Machine-learning estimates, not calculations

surrogate r2SCAN+rVV10 predicts that Au(001) on K-ended KMgF3(001) (cubic perovskite structure) (remark: this method failed a lab check: a work of adhesion's change between two substrates) has a work of separation of 0.37 J/m².
surrogate r2SCAN+rVV10 gives a tetragonal Fe2B(001)/orthorhombic NiSi(001) stack a work of separation of 3.94 J/m².
surrogate r2SCAN+rVV10 gives an orthorhombic Ta3S2(010)/tetragonal ZrSiSe(001) stack a work of separation of 0.29 J/m².
surrogate r2SCAN+rVV10 gives a trigonal BaZnO2(10-10)/trigonal Te(10-10) stack a work of separation of 0.67 J/m².
surrogate r2SCAN+rVV10 predicts that a tetragonal ZrAl3(001)/cubic BaSnO3(110) stack (remark: this method failed a lab check: work of separation) has a work of separation of 2.51 J/m².
surrogate r2SCAN+rVV10 gives an orthorhombic KO(010)/cubic GeTe(100) stack a work of separation of 0.37 J/m².
surrogate r2SCAN+rVV10 gives Pm-3m YbIn(110) on Fm-3m Ni(110) a work of separation of 2.97 J/m².
surrogate r2SCAN+rVV10 predicts that a hexagonal Re(10-11)/cubic TaC(100) stack has a work of separation of 3.64 J/m².
surrogate r2SCAN+rVV10 gives a hexagonal PtSn(10-10)/trigonal HfTe2(0001) stack a work of separation of 0.49 J/m².
surrogate r2SCAN+rVV10 gives a full-Heusler Co2MnAl(100)/orthorhombic CrB(010) stack a work of separation of 6.29 J/m².
surrogate r2SCAN+rVV10 gives Na(110) on rock salt-type NaCl(001) (remark: this method failed a lab check: a work of adhesion's change between two substrates) a work of separation of 0.19 J/m².
surrogate r2SCAN+rVV10 predicts that a monoclinic AlGa3N4(010) [wurtzite (11-20)]/rhombohedral ZnSnF6(01-12) stack has a work of separation of 1.12 J/m².